Machine-learning estimates, not calculations

hexagonal PtSb (10-10)/cubic MgAl₂O₄ (110) interface by estimated r2SCAN+rVV10 (remark: this method failed a lab check: work of separation) → work of separation (WoS) 0.87 J m⁻²
fcc Pt (111)/L12 NbIr₃ (100) interface by estimated r2SCAN+rVV10 → work of separation (WoS) 5.67 J m⁻²
orthorhombic Ba₂ZnAs₂ (010)/rock-salt NaH (100) interface by estimated r2SCAN+rVV10 → work of separation (WoS) 0.35 J m⁻²
fcc Th (100)/orthorhombic NbB (010) interface by estimated r2SCAN+rVV10 → work of separation (WoS) 3.4 J m⁻²